The numbers that follow are not calculations or measurements: all are machine-learned estimates of what the specified method would give. Some random noise has been added.

Evaluating the work of separation (relaxed separated slabs minus the joined interface, per unit area, with the impurity on its preferred side) for K(110) bonded to TaN-ended tungsten carbide-type TaN(10-11) with an amount of manganese equivalent to 2.67 ML in between (remark: not checked against measurements) with estimated DFT (r2SCAN) gives 1.1 J/m^2.
The table lists the estimated DFT (r2SCAN) relaxed separation work (lower of the values for leaving the impurity on the film or on the substrate) for Sn(100) on corundum-type Al2O3(0001) with an amount of hydrogen equivalent to 0.42 ML between them (remark: not checked against measurements) as about 0.01 J/m^2.
Question: For a film of Cu(001) on N-ended tungsten carbide-type TaN(10-12) with oxygen at 8.0 atoms per nm² at the interface (remark: not checked against measurements), what is the relaxed interfacial work of separation in estimated DFT (r2SCAN)? Answer: 1.12 J/m^2.
Note that the estimated DFT (r2SCAN) film-substrate work of separation (including relaxation, with the impurity remaining on the surface where it is more stable) for the Sr(111)/TaN-ended Ta2N(-12-11) junction incorporating fluorine at an areal density of 9.8 nm^-2 (remark: not checked against measurements) is 1.09 J/m^2.
In estimated DFT (r2SCAN), the work of separation after relaxation associated with YF3(111) covered first with a sheet density of 1.3e15 fluorine atoms per cm² and then with RuAl(110) (remark: not checked against measurements) is about 0.5 J/m^2.
Density functional theory with estimated r2SCAN+rVV10 puts the relaxed separation work (lower of the values for leaving the impurity on the film or on the substrate) for the Ag(111)/Mo5Si3(101) interface with 13.5 atoms/nm² of sulfur (remark: this method has passed no lab check, and failed one on pairs that react) at 0.9 J/m^2.
If you need the interfacial work of separation (both surfaces relaxed, impurity retained by the one that binds it more strongly) for the Ta(110)/Ti-ended Ti5Si3(0001) boundary decorated with 8.4 atoms/nm² of nitrogen (remark: not checked against measurements), estimated DFT (r2SCAN) gives 2.82 J/m^2.
Modelling a layer of Sn(100) on a substrate of VN(001) with fluorine at 0.38 monolayer coverage sandwiched between them (remark: not checked against measurements) with estimated DFT (r2SCAN), one finds that the relaxed separation work (lower of the values for leaving the impurity on the film or on the substrate) is 0.39 J/m^2.
Question: For the Ag(001)/SnO2(101) interface with chlorine at a coverage of 1/3 ML (remark: this method failed a lab check: a work of adhesion's change between two substrates), what is the relaxed separation work in estimated r2SCAN+rVV10? Answer: 0.60 J/m^2.
For an interface holding boron at a coverage of 1.50 ML between Y(0001) and Mo-ended Mo2B(001) (remark: not checked against measurements), the estimated DFT (r2SCAN) film-substrate work of separation (including relaxation, with the impurity remaining on the surface where it is more stable) is 4.4 J/m^2.
[estimated DFT (r2SCAN)] The work of adhesion (energy per area to part the interface into relaxed surfaces, leaving the impurity where the energy is lower) for an overlayer of Ni(001) on N-ended ε-TaN-type TaN(11-21) with 1.2e15 boron atoms per square centimetre at the buried interface (remark: not checked against measurements) is about 2.7 J/m^2.
Evaluating the interfacial work of separation for Zr-ended ZrB2(0001) covered first with 6.4e14 aluminum atoms per square centimetre and then with Ru(0001) (remark: this method has passed no lab check, and failed one on pairs that react) with estimated r2SCAN+rVV10 gives 3.3 J/m^2.
As for the Ru(0001)/tetragonal zirconia-type HfO2(001) interface after the addition of nitrogen impurities at 2.6e14 cm⁻² (remark: not checked against measurements), the relaxed film-substrate work of separation with estimated DFT (r2SCAN) comes out at 1.0 J/m^2.
Using estimated DFT (r2SCAN), we find that the relaxed adhesion energy (work per area to split the interface, minimized over which surface keeps the impurity) for the Sn(100)/ZnAl2O4(001) stack with 0.21 ML of hydrogen between the layers (remark: not checked against measurements) is 0.1 J/m^2.
The estimated r2SCAN+rVV10 work of adhesion (energy per area to part the interface into relaxed surfaces, leaving the impurity where the energy is lower) for Sn(100) deposited over 7.3 atoms of oxygen per square nanometre on β-gallia-type Ga2O3(100) (remark: this method failed a lab check: a work of adhesion's change between two substrates) is 0.7 J/m^2.
